Surrogate-model predictions

[ML-estimated HSE06] BN (P63/mmc), Ru migration by the interstitial mechanism, hexagonal, charge +1: migration energy = 0.52 eV
[ML-estimated HSE06] zinc-blende GaAs (F-43m), Ge on Ga's site next to interstitial Na: neutral binding energy = -0.03 eV
[estimated HSE06] monoclinic ZrO2 (P21/c), complex of As on the Zr site and an In_Zr substitution: energy gain upon As_Zr(-3) + In_Zr(-1) → As_Zr–In_Zr(-4) = -0.28 eV
[ML-predicted HSE06] crystalline InGaZnO4, with Ga and Zn ordered in rows, Be on Ga's site next to Hf on Ga's site: binding energy (positive if they attract) (Be_Ga(0) + Hf_Ga(+1) → Be_Ga–Hf_Ga(+1)) = 0.2 eV